# Neural-network predictions for real and hypothetical materials (not calculations)

Crystal	Space group	System	Theory	Remark	Result
BaAu2O4	I41/a	Sm on Ba's site	ML-hybrid DFT (HSE06)	further charges may be stable; 4f levels left out	transition level above valence band (+1/0) 2.49 eV
Ca0.5Pb0.5Zr0.5Ge0.5O3/CaTiO3 interface (substrate: CaTiO3(001))	-	-	an ML model of a dielectric-dependent hybrid + spin-orbit coupling	this method failed a lab check	hole barrier from the first layer into the second 1.16 eV
Lu5Cu4Zr10C20	#6	-	ML-DFT (r2SCAN)	-	predicted band gap 0.00 eV
CuAl2C2	#157	-	ML-DFT (PBEsol)	-	shear modulus 65 GPa
BaMgPd2	#166	-	ML-DFT (r2SCAN)	-	plasma frequency 4.20 eV
Hf2Fe7Cu7Sb15	#174	-	ML-DFT (r2SCAN)	-	plasma frequency 2.12 eV
Zr(0001) in contact with MnP-type NiGe(111)	-	-	ML-r2SCAN+rVV10	this method failed a lab check	work of separation 3.75 J/m²
1L-GaTe contacted by Pd(111)	-	-	ML-r2SCAN+rVV10	-	unrelaxed work of separation 1.44 J/m²
Sc2ZrCo2	Immm	-	ML-DFT (r2SCAN)	-	bulk modulus 102 GPa
Gd2Co2BSb4Pd	Cm	(001) surface	ML-RPBE	-	adsorption energy of N by RPBE 0.05 eV
β-AlGaO3/β-In0.75Ga1.25O3 on β-Al0.75Ga1.25O3(001)	-	-	an ML model of a dielectric-dependent hybrid + spin-orbit coupling	this method failed a lab check	electron barrier from the first layer into the second -1.58 eV
Os3AlO (011) surface	#63	-	ML-DFT (r2SCAN)	-	work function 5.14 eV
Sn2HfZr9	#123	-	ML-DFT (r2SCAN)	-	plasma frequency 3.03 eV
amorphous zinc silicon tin oxide (Zn0.7Si0.21Sn0.09O1.3)	-	-	ML-r2SCAN+rVV10	a learned potential made the glass	formation energy -1.97 eV/atom
amorphous Te-Se-Zn (33 at.% Se and 22 at.% Zn, balance Te)	-	-	ML-r2SCAN+rVV10	a learned potential made the glass	formation energy -0.18 eV/atom
1L-PtTe2 contacted by W(100)	-	-	ML-r2SCAN+rVV10 with HSE06 band edges	this method failed a lab check	electron barrier 1.22 eV
ScTa on amorphous ZrO2 with 4.5 O/nm² between them	-	-	ML-DFT (r2SCAN)	a learned potential made the glass	unrelaxed work of separation 4.34 J/m²
Hf5Ge3	#193	-	ML-r2SCAN+rVV10	-	formation energy -0.77 eV/atom
CuAl2(101) [I4/mcm]/Cu(111) [Fm-3m] junction	-	-	ML-r2SCAN+rVV10	this method failed a lab check	work of separation 3.10 J/m²
LaBi3Te6	#11	-	ML-r2SCAN+rVV10	-	static dielectric constant 34.2
LuCu6Ta7O22 (100) surface	#5	-	ML-DFT (r2SCAN)	-	ionization potential 5.49 eV
RbCuHfSe3	#63	-	ML-DFT (r2SCAN)	-	electronic permittivity by r2SCAN 7.75
crystalline Mo3VC4/a-HfO2 interface	-	-	ML-DFT (r2SCAN)	a learned potential made the glass	unrelaxed work of separation 1.27 J/m²
CsMnHP3O10	C2	-	ML-r2SCAN+U	-	predicted band gap 1.31 eV
In0.75Ga0.25As0.375P0.625/Si0.90625Sn0.09375 interface (substrate: Si0.75Ge0.25(001))	-	-	ML-HSE06 + spin-orbit coupling	this method failed a lab check	electron barrier from the first layer into the second -0.12 eV
lanthanum pentaborate (LaB5O9)	#14	La vacancy diffusion, ion charge: 2, path: the easiest	ML-HSE06 on a learned potential's paths	-	migration barrier 3.26 eV
Yb2Ta3Sn4 (110) surface	#127	-	ML-DFT (r2SCAN)	-	work function 3.98 eV
Al4Ga2O (100) surface	#11	-	ML-DFT (PBEsol)	-	work function 4.24 eV
Ca2ZnO3	#36	In_{O} center	ML-r2SCAN with HSE06 band edges	further charges may be stable	transition level above valence band (0/-1) 3.33 eV
AlP(110) [F-43m]/GeF2(101) [P2_12_12_1] heterointerface	-	-	ML-r2SCAN+rVV10 with HSE06 band edges	-	valence offset (film less substrate) 1.56 eV
KTa0.5Sb0.5O3/SrTiO3 on La0.5Y0.5ScO3(001)	-	-	an ML model of a dielectric-dependent hybrid + spin-orbit coupling	this method failed a lab check	electron barrier from the first layer into the second -0.77 eV
CdZn4Se5	#119	Cr_{Zn} center	ML-r2SCAN with HSE06 band edges	further charges may be stable	transition level above valence band (0/-1) 2.03 eV